Estimates, from a fitted model

We study B$_{4.0109}$Ni$_{0.2111}$C, whose ML-estimated Young modulus is 511 gigapascals.

Near room temperature, the ML-estimated Young's modulus of YP$_3$Sc$_3$TaO$_{16}$ is 163 gigapascals.

The ML-estimated Young's modulus of Pr3NbO7 is usually quoted as 177 GPa.